# Values estimated by a neural network

| Formula | Space group | Method | Result |
|---|---|---|---|
| Cs₂HBr | R3m | ML-r²SCAN+rVV10 | effective mass of a hole (m*_h) 10.4 m_0 |
| Ra₃BaS₄ | Cmmm | ML-r²SCAN+rVV10 | effective mass of a hole (m*_h) 0.99 m_0 |
| Fr₂MgF₃Cl | Immm | ML-r²SCAN+rVV10 | effective mass of a hole (m*_h) 3.7 m_0 |
| C₁₀H₁₆O₁₀Zn | P-1 | ML-r²SCAN+rVV10 | effective mass of a hole (m*_h) 6.7 m_0 |
| C17H12FNO | P-1 | ML-r²SCAN+rVV10 | effective mass of a hole (m*_h) 8.5 m_0 |
| CsBi₃O₄Br₂ | P-1 | ML-DFT (r2SCAN) | effective mass of a hole (m*_h) 3.9 m_0 |
| NaLaSe₂ | I4₁/amd | ML-r²SCAN+rVV10 | effective mass of a hole (m*_h) 1.12 m_0 |
| La₃GaTe₆ | P2₁2₁2 | ML-r²SCAN+rVV10, averaged at 300 K | avg. m_h* 0.58 m_0 |
| YZr₃F₁₅ | P-1 | ML-DFT (r2SCAN) | effective mass of a hole (m*_h) 23.4 m_0 |
| TcSiO₄ | I4₁/amd | ML-r²SCAN+rVV10, averaged at 300 K | avg. m_h* 2.51 m_0 |
| (NO)(PF₆) | P2₁ | ML-r²SCAN+rVV10 | effective mass of a hole (m*_h) 25.7 m_0 |
| Ca3Nb2O8 | C2/m | ML-r²SCAN+rVV10 | effective mass of a hole (m*_h) 3.7 m_0 |
| C20H26CdF4O12S2 | P-1 | ML-r²SCAN+rVV10 | effective mass of a hole (m*_h) 13.7 m_0 |
| C₁₈H₁₇BrO₂S | P-1 | ML-r²SCAN+rVV10 | effective mass of a hole (m*_h) 9.7 m_0 |
| Y2(CO3)3 | I213 | ML-DFT (r2SCAN) | effective mass of a hole (m*_h) 13.1 m_0 |
| Rb₃LaNp₂O₉ | P-3m1 | ML-DFT (r2SCAN) | effective mass of a hole (m*_h) 16.3 m_0 |